Datasheet — MgSr2Si2S7
ML-estimated bulk modulus K ........ 55 GPa

The ML-estimated bulk modulus of Pt2Ca4O7F2 is 140 GPa.

Fe0.75Mg0.75Ga0.9Al0.6O4 features an ML-estimated volume modulus of 236 gigapascals.

A: the tin chloride Sn4Cl has an ML-estimated bulk modulus K of 71 GPa.